Predictions of a model fitted to DFT for known or invented materials:

When the (112) facet of tetragonal NiPt5Ag2 (space group I4/mmm, tetragonal) is calculated with ML-DFT (r2SCAN), the work function is 5.0 eV.
When the (10-1) facet of monoclinic Cs2SrSnS4 (space group C2/c, monoclinic) is calculated with ML-r2SCAN+rVV10, the ionization energy is 4.4 eV.